# Estimates from a network trained on simulations for known or invented materials (not calculations)

| compound | symmetry | functional | ω$_p$ [eV] |
|---|---|---|---|
| Pt4 Sn3 Sr2 Zn1 | P$\bar{4}$m2 | ML-r2SCAN | 4.5 |
| Ge6 Mo2 Nb1 | C222 | ML-r2SCAN | 2.5 |
| Ga1 Mn2 V1 | Fm$\bar{3}$m | ML-r2SCAN | 4.4 |
| Ba4LaPt3O12 | C2/m | ML-r2SCAN | 0.6 |